{"compound": "KTaO3 (110) with a Co (0001) overlayer", "method": "ML-r2SCAN+rVV10 with HSE06 band edges", "Schottky barrier Φ_n [eV]": -0.26}
{"compound": "YIn", "space_group": "Pm-3m, No. 221", "method": "ML-r2SCAN, quasi-harmonic to first order", "direction-averaged linear expansion coefficient α_L(300 K) computed with the r2SCAN functional [10⁻⁶/K]": 14.9}
{"compound": "InPS4 (100) (I-4) with a LuNbO4 (110) (C2/c) overlayer, fit 2", "method": "ML-r2SCAN+rVV10", "remark": "this method failed a lab check", "work of interfacial separation [J/m2]": 0.42}
{"compound": "Gd4Zr3O12", "space_group": "P-1", "system": "Zr migration by the vacancy mechanism, charge: 3, path: the easiest", "method": "ML-r2SCAN on a learned potential's paths", "activation energy for migration [eV]": 2.94}
{"compound": "Sr3B2", "space_group": "Fmmm, No. 69", "method": "ML-r2SCAN meta-GGA", "formation enthalpy [eV/atom]": -0.09}
{"compound": "Ti4WFe3", "space_group": "P4/mmm, No. 123", "method": "ML-r2SCAN meta-GGA", "formation enthalpy [eV/atom]": -0.12}
{"compound": "Ti5PdPt2", "space_group": "P-4m2, No. 115", "method": "ML-r2SCAN meta-GGA", "estimated bandgap [eV]": 0.00}
{"compound": "SnO2 (100) with a Pd (001) overlayer", "method": "ML-r2SCAN+rVV10 with HSE06 band edges", "Schottky barrier Φ_n [eV]": 0.02}
{"compound": "scheelite CaWO4", "method": "ML-r2SCAN meta-GGA", "α_V/3 at 300 K [10⁻⁶/K]": 12.6}
{"compound": "NbAl3Co3Ge2Ir3", "space_group": "Amm2, No. 38", "system": "(011) facet", "method": "ML-RPBE", "RPBE-calculated hydrogen adsorption energy ΔE_H* [eV]": -0.55}
{"compound": "WC", "space_group": "Pm-3m, No. 221", "system": "(100) facet", "method": "ML-RPBE", "*OH adsorption energy ΔE from RPBE [eV]": -0.20}
{"compound": "MgTiO3 (10-14) (R-3) on Ca2SiO4 (010) (Pnma)", "method": "ML-r2SCAN+rVV10 with HSE06 band edges", "VBO (MgTiO3 relative to Ca2SiO4) [eV]": -0.58}
{"compound": "MgBe4Cd3Te8", "space_group": "P-1, No. 2", "method": "ML-HSEsol", "total (electronic + ionic) dielectric constant": 9.1}
{"compound": "Mg14ZnMnO16", "space_group": "Pmmm, No. 47", "method": "ML-r2SCAN+U and HSE06", "high-frequency dielectric constant": 3.10}
{"compound": "Sc2Ge2TeF13", "space_group": "P-1, No. 2", "method": "ML-r2SCAN+rVV10", "formation enthalpy [eV/atom]": -3.13}
{"compound": "amorphous zirconium aluminum oxide (Al/(Zr+Al) = 0.22)", "method": "ML-r2SCAN with HSE06's shift", "remark": "a learned potential made the glass; this method failed a lab check", "estimated Tauc-plot optical bandgap [eV]": 5.19}
{"compound": "In0.3125Ga0.6875As0.5625P0.4375/AlGaAs (Al content 81.25%) heterostructure grown on GaAs(001)", "method": "ML-HSE06 with spin–orbit coupling", "remark": "this method failed a lab check", "VBO (In0.3125Ga0.6875As0.5625P0.4375 relative to Al0.8125Ga0.1875As) [eV]": 0.33}
{"compound": "Y6Co5", "space_group": "C2/m, No. 12", "system": "(001) facet", "method": "ML-r2SCAN+rVV10", "work function φ [eV]": 3.00}
{"compound": "MgO (100) (Fm-3m) with a Ta2B (211) (I4/mcm) overlayer", "method": "ML-r2SCAN+rVV10", "remark": "this method failed a lab check", "work of interfacial separation [J/m2]": 1.15}
{"compound": "NaFe5O8", "space_group": "P4332", "method": "ML-r2SCAN+U, with HSE06's ε∞", "total (electronic + ionic) dielectric constant": 17.1}
{"compound": "YPt2 (110) (Fd-3m) with a Nb3Pt (110) (Pm-3n) overlayer", "method": "ML-r2SCAN+rVV10", "remark": "this method failed a lab check", "work of interfacial separation [J/m2]": 4.67}
{"compound": "In (001)/monolayer ZrNCl", "method": "ML-r2SCAN+rVV10 with HSE06 band edges", "remark": "this method failed a lab check", "Schottky barrier Φ_n [eV]": 0.18}
{"compound": "FeCu3", "space_group": "Cmmm, No. 65", "system": "(021) facet", "method": "ML-r2SCAN meta-GGA", "ΔE_OH* (r2SCAN) [eV]": -0.71}
{"compound": "MgHg2Te3", "space_group": "Cc, No. 9", "system": "(021) facet", "method": "ML-r2SCAN meta-GGA", "VBM depth below vacuum [eV]": 5.48}